Surrogate-model predictions

* Fm-3m PrH2(110) on F-43m InSb(110): estimated r2SCAN+rVV10 (remark: this method failed a lab check: work of separation) separation work 1.1 J/m^2
* monoclinic Pd5B2(100) deposited on rhombohedral La4Ti3O12(0001): estimated r2SCAN+rVV10 (remark: this method failed a lab check: work of separation) separation work 1.5 J/m^2
* hexagonal AlB2(10-12) deposited on zinc-blende AlSb(110): estimated r2SCAN+rVV10 (remark: this method failed a lab check: work of separation) separation work 1.4 J/m^2
* I4/m CsAgO(110) on R-3m CuAlO2(01-12): estimated r2SCAN+rVV10 separation work 0.5 J/m^2
* P4/mmm BaNb7O9(001) on Imm2 SrSi6N8(100): estimated r2SCAN+rVV10 (remark: this method failed a lab check: work of separation) separation work 1.1 J/m^2
* fcc Ag(111) deposited on orthorhombic SiSe2(100): estimated r2SCAN+rVV10 (remark: this method failed a lab check: work of separation) separation work 0.3 J/m^2
* Cmc21 Sr2Nb2O7(010) on Pbam Bi2Al4O9(010): estimated r2SCAN+rVV10 separation work 0.7 J/m^2
* orthorhombic Ni3B(010) deposited on cubic VH2(110): estimated r2SCAN+rVV10 separation work 4.5 J/m^2